1L-α-In₂Se₃ (tetrahedral In down) contacted by Ta₂Se; ML-r2SCAN+rVV10 with HSE06 band edges (remark: this method failed a lab check); barrier height Φ_Bn 0.1 eV
1L-GeS contacted by Ru(101̄0); ML-r2SCAN+rVV10 with HSE06 band edges (remark: this method failed a lab check); barrier height Φ_Bn 0.7 eV
1L-BiOBr contacted by CoSi₂(110); ML-r2SCAN+rVV10 with HSE06 band edges (remark: this method failed a lab check); barrier height Φ_Bn -0.2 eV
1L-PdS₂ contacted by VTe₂; ML-r2SCAN+rVV10 with HSE06 band edges (remark: this method failed a lab check); barrier height Φ_Bn 0.9 eV
1L-MoSi₂N₄ contacted by Pb(110); ML-r2SCAN+rVV10 with HSE06 band edges (remark: this method failed a lab check); barrier height Φ_Bn 0.1 eV
1L-WSSe (S side down) contacted by NbSe₂; ML-r2SCAN+rVV10 with HSE06 band edges (remark: this method failed a lab check); barrier height Φ_Bn 1.5 eV
1L-BiOBr contacted by IrTe₂; ML-r2SCAN+rVV10 with HSE06 band edges (remark: this method failed a lab check); barrier height Φ_Bn 0.2 eV
1L-BiOI contacted by Y(0001); ML-r2SCAN+rVV10 with HSE06 band edges (remark: this method failed a lab check); barrier height Φ_Bn -0.8 eV
1L-SnS₂ contacted by VTe₂; ML-r2SCAN+rVV10 with HSE06 band edges (remark: this method failed a lab check); barrier height Φ_Bn 0.3 eV
1L-MoSe₂ contacted by CuZn(110); ML-r2SCAN+rVV10 with HSE06 band edges (remark: this method failed a lab check); barrier height Φ_Bn 0.6 eV
1L-WS₂ contacted by PdBi₂; ML-r2SCAN+rVV10 with HSE06 band edges (remark: this method failed a lab check); barrier height Φ_Bn 0.3 eV
1L-ZrSe₂ contacted by Au(110); ML-r2SCAN+rVV10 with HSE06 band edges (remark: this method failed a lab check); barrier height Φ_Bn 0.3 eV
1L-PbI₂ contacted by Ti₂CCl₂; ML-r2SCAN+rVV10 with HSE06 band edges (remark: this method failed a lab check); barrier height Φ_Bn 0.6 eV
1L-MoSSe (S side down) contacted by Sb(011̄2); ML-r2SCAN+rVV10 with HSE06 band edges (remark: this method failed a lab check); barrier height Φ_Bn 0.2 eV
1L-WSi₂N₄ contacted by Ta(111); ML-r2SCAN+rVV10 with HSE06 band edges (remark: this method failed a lab check); barrier height Φ_Bn 0.2 eV
monolayer MoSe2 on NbS2; ML-r2SCAN+rVV10 with HSE06 band edges (remark: this method failed a lab check); barrier height Φ_Bn 1.8 eV